Surrogate-model predictions

{"compound": "diamond-cubic Ge", "system": "Mn–H defect pair (Mn_i–H_i)", "method": "ML-predicted hybrid DFT (HSE06)", "binding energy (positive if they attract) (H_i(+1) + Mn_i(0) → H_i–Mn_i(+1)) [eV]": 1.6}
{"compound": "theta-Al2O3", "system": "vacancy–C defect pair (V_Al–C_O)", "method": "surrogate hybrid DFT (HSE06)", "binding energy (positive if they attract) (C_O(+3) + v_Al(-1) → C_O–v_Al(+2)) [eV]": 6.93}
{"compound": "hexagonal GaN", "system": "Li–Ga defect pair (Li_i–Ga_N)", "method": "surrogate hybrid DFT (HSE06)", "binding energy (positive if they attract) (Ga_N(+4) + Li_i(+1) → Ga_N–Li_i(+5)) [eV]": -1.25}
{"compound": "GaInO4Zn", "space_group": "P2/m", "system": "Nb–La defect pair (Nb_In–La_Zn), an ordered alloy", "method": "ML-predicted hybrid DFT (HSE06)", "binding energy (positive if they attract) (La_Zn(+1) + Nb_In(+2) → La_Zn–Nb_In(+3)) [eV]": -0.34}
{"compound": "bixbyite In2O3", "system": "Mg–Be defect pair (Mg_In–Be_In)", "method": "ML-predicted hybrid DFT (HSE06)", "binding energy (positive if they attract) (Be_In(-1) + Mg_In(-1) → Be_In–Mg_In(-2)) [eV]": -0.33}
{"compound": "cubic diamond (C)", "system": "Na–vacancy defect pair (Na_i–V_C)", "method": "surrogate hybrid DFT (HSE06)", "binding energy (positive if they attract) (v_C(-2) + Na_i(+1) → v_C–Na_i(-1)) [eV]": 6.62}
{"compound": "o-HfO2", "space_group": "Pca21", "system": "Sn–La defect pair (Sn_Hf–La_Hf)", "method": "ML-predicted hybrid DFT (HSE06)", "binding energy (positive if they attract) (La_Hf(+1) + Sn_Hf(0) → La_Hf–Sn_Hf(+1)) [eV]": 0.28}
{"compound": "zinc-blende GeSi", "system": "Ni–vacancy defect pair (Ni_i–V_Si), an ordered alloy", "method": "ML-predicted hybrid DFT (HSE06)", "binding energy (positive if they attract) (between neutral defects) [eV]": 1.15}